ML estimates for real and hypothetical materials:

compound; functional; Schottky barrier height for electrons [eV]
CuZn (110)/zircon-type HfSiO4 (101); ML-r2SCAN+rVV10 with HSE06 band edges; 3.51
Ag (111)/M′-fergusonite-type YTaO4 (010); ML-r2SCAN+rVV10 with HSE06 band edges; 1.19